Al2Ga4Ge2B2Ru5 (space group P-6m2) was studied in ML-r²SCAN, where its d ln M/d ln V equals 2.83.

Mn4VSc3 (space group P4/mmm) was studied in ML-r²SCAN, where its d ln M/d ln V equals 0.83.

V9Ru (space group C2/m) was studied in ML-r²SCAN, where its d ln M/d ln V equals 11.53.

PtCuO3 (space group Im-3) was studied in ML-r²SCAN, where its d ln M/d ln V equals 0.04.

Within ML-r²SCAN, Ir3Zn2Ca4O12 (space group P-3) is found to have a d ln M/d ln V of 0.25.

Au6PtPd9Sn10Cr (space group R-3m) was studied in ML-r²SCAN, where its d ln M/d ln V equals 0.37.

Within ML-r²SCAN, Co3Gd2Ge5 (space group Ibam) is found to have a d ln M/d ln V of 0.29.

Within ML-r²SCAN, Mo3Nb2TaHf6C12 (space group Cmcm) is found to have a d ln M/d ln V of 4.29.

Co2Fe2Ca4Ge7Te (space group R3m) was studied in ML-r²SCAN, where its d ln M/d ln V equals 1.53.

MnZn2SO6 (space group R3) was studied in ML-r2SCAN+U, where its d ln M/d ln V equals 0.05.

Within ML-r²SCAN, Ru3Rh2Pd (space group P4/mmm) is found to have a d ln M/d ln V of 7.96.

TaMoO5 (space group C2/c) was studied in ML-r2SCAN+U, where its d ln M/d ln V equals 0.44.

Within ML-r²SCAN, MnScN4 (space group Pbam) is found to have a d ln M/d ln V of 1.57.

FeNaAs2O6F2 (space group P2_1/c) was studied in ML-r2SCAN+U, where its d ln M/d ln V equals 0.00.

Within ML-r²SCAN, V5W4Cr (space group P4/mmm) is found to have a d ln M/d ln V of 8.70.